Predictions of a model fitted to DFT for possibly hypothetical materials (not first-principles results):

ML-r2SCAN+rVV10 run on Co1 Mg6 O27 Ru1 Ta12 in P-1 finished: largest atom-resolved magnetic moment = 2.2 μB
ML-r2SCAN+rVV10 run on Fr3 H8 Rb5 in P-1 finished: atomisation energy per atom = 1.8 eV per atom
ML-r2SCAN+rVV10 run on P1 Se3 Te1 Y1 in C2/m, at 300 K finished: κL at 100 nm grain size = 1.0 W/(m·K)
ML-r²SCAN run on S8 Sn1 V4 in F-43m finished: asymptotic Curie temperature = 351 K